Estimated by a model fitted to DFT

{"compound": "monoclinic zirconia", "space_group": "#14", "system": "Mnᵢ migration, 1+ charge state", "method": "ML-predicted DFT-r2SCAN", "migration barrier [eV]": 2.86}